{"formula": "InAlAs2(001)/SrVO3 interface", "xc": "ML-r2SCAN with HSE06 band edges", "remark": "this method failed a lab check", "φBn [eV]": 0.76}
{"formula": "AlGaN2(0001)/Gd3Si5 interface", "xc": "ML-r2SCAN with HSE06 band edges", "remark": "this method failed a lab check; 4f levels left out", "φBn [eV]": 1.21}